# Learned estimates of DFT results for possibly hypothetical materials (not calculations)

[ML-r2SCAN] In solute in hcp Co at 500 K: free energy of segregation to grain boundaries = -0.60 eV
[ML-r2SCAN] Pt in W at 400 K: free energy of segregation to grain boundaries = -1.75 eV
[ML-r2SCAN] Nb impurity in Ni at T = 700 K: free energy of segregation to grain boundaries = -0.61 eV
[ML-r2SCAN] Cl impurity in Ag at T = 600 K: free energy of segregation to grain boundaries = -0.49 eV
[ML-r2SCAN] La impurity in Al at T = 800 K: free energy of segregation to grain boundaries = -1.79 eV
[ML-r2SCAN] V impurity in Ta at T = 550 K: free energy of segregation to grain boundaries = -0.36 eV
[ML-r2SCAN] La impurity in Co at T = 900 K: free energy of segregation to grain boundaries = -1.96 eV
[ML-r2SCAN] Ca impurity in Ta at T = 600 K: free energy of segregation to grain boundaries = -1.18 eV
[ML-r2SCAN] Bi in Cu at 750 K: free energy of segregation to grain boundaries = -1.02 eV
[ML-r2SCAN] Mn impurity in Cu at T = 900 K: free energy of segregation to grain boundaries = -0.23 eV
[ML-r2SCAN] Br impurity in Cu at T = 550 K: free energy of segregation to grain boundaries = -1.14 eV
[ML-r2SCAN] Si impurity in Co at T = 800 K: free energy of segregation to grain boundaries = -0.28 eV
[ML-r2SCAN] As impurity in Pt at T = 600 K: free energy of segregation to grain boundaries = -0.71 eV
[ML-r2SCAN] Sc impurity in Rh at T = 750 K: free energy of segregation to grain boundaries = -0.44 eV
[ML-r2SCAN] Zn impurity in Al at T = 500 K: free energy of segregation to grain boundaries = -0.16 eV
[ML-r2SCAN] Sc solute in hcp Co at 600 K: free energy of segregation to grain boundaries = -0.70 eV